Estimates from a network trained on simulations for materials that may not exist:

ML-r2SCAN meta-GGA gives NbIr₃Mg₂ [P4/mmm] an absorption of a small sphere in water (400 to 700 nm) of 13 μm²/μm³.

ML-r2SCAN meta-GGA gives SrSc₄Zn₅ [P4/mmm] an absorption of a small sphere in water (400 to 700 nm) of 19 μm²/μm³.